Machine-learning estimates, not calculations

ML-HSE06 gives vanadium hopping between interstitial positions in tetragonal SnO (P4/nmm) (net charge +4) a migration barrier of 1.02 eV.
surrogate r2SCAN predicts that B migration by the interstitial mechanism in Y2O3 (Ia-3) (bixbyite, charge +3) has a migration barrier of 2.02 eV.
estimated r2SCAN predicts that vacancy-assisted diffusion of substitutional In on Rh sites in Rh has a migration barrier of 2.01 eV.
ML-HSE06 predicts that Pt hopping between interstitial positions in β-Si3N4 (P6_3/m) (doubly positive) has a migration barrier of 0.72 eV.